All values below are estimates from a machine-learned model of what the named method would give, not calculations or measurements. Some random noise has been added.

According to ML-estimated HSE06, the interstitial binding energy (relative to the existing neutral cluster and a distant neutral interstitial, positive if bound) for Si (Fd-3m) containing an extra Cl atom between lattice sites attached to the InV complex equals about 3.7 eV.
Modelling the Pt(111)/baddeleyite-type HfO2(001) junction incorporating F at 9.5 atoms per nm² (remark: this method failed a lab check: a work of adhesion's change between two substrates) with ML-estimated r2SCAN+rVV10, one finds that the relaxed interfacial work of separation is 2.32 J/m².
When the Se-on-Si substitution and a single S atom replacing Si in adjacent positions in the silicon lattice (remark: all defects neutral) is treated with ML-estimated HSE06, the binding energy is 2.5 eV.
Q: What is the ML-estimated r2SCAN relaxed separation work for Au(001) in contact with CuAl2-type Ta2B(101) across an interface containing 12.2 N atoms per square nanometre (remark: not checked against measurements)? A: 0.54 J/m2.
The ML-estimated r2SCAN segregation energy per atom (most stable interface position minus a position inside the semiconductor) for the N-on-Si substitution at the boundary between Si(111) and a film of TiOs (remark: an idealized interface) is -3.3 eV.
The ML-estimated r2SCAN value of the bulk-to-interface segregation energy for the Ga_Si substitutional defect at the plane of contact between LaIr5 and Si(111) (remark: an idealized interface) is -0.9 eV.
When the first-neighbour pair formed by one Co atom in an interstitial position and a single C atom replacing O in anatase TiO2 is treated with ML-estimated HSE06, the defect binding energy (pair and separate parts all uncharged, positive means bound) is about 3.7 eV.
The ML-estimated HSE06 prediction for the neutral-pair binding energy of a complex of Zn substituting for Si and the Zn_Si substitutional defect at nearest-neighbour separation in silicon is 1.7 eV.
If ML-estimated r2SCAN is used for the Pt_i defect at the interface of Si(111) with an overlayer of Cd (remark: an idealized interface), the resulting dopant segregation energy is about -1.9 eV.
Density functional theory with ML-estimated HSE06 puts the binding energy (cost of moving the two defects far apart, all species neutral) for the nearest-neighbour pair of Hf occupying one Ti site and one Si atom in place of a host Ti atom in TiO2 (P42/mnm) at 0.41 eV.
For a system consisting of a single Ta interstitial at the buried interface of CoSi (FeSi type)-covered Ge(111) (remark: an idealized interface), the ML-estimated r2SCAN interfacial segregation energy is about -3.0 eV.
